Estimates, from a fitted model

# ML-estimated E_g [eV]; ML-estimated ΔH_f [eV/atom]
Na2Zn0.8Hg0.2Sn2S6: 2.79 -0.8
Ba2Sb0.41As1.59S5: 2.01 -1.2
BiCoVO5: 1.81 -1.8
LuCu(PTe3)2 [P-31c]: 0.92 -0.40
Ba4S7: 2.72 -1.8
Lu3Fe3Ag7AsS15: 1.25 -0.8
Nd2Si2Se7: 1.94 -1.3
NaNiVO4: 2.20 -2.1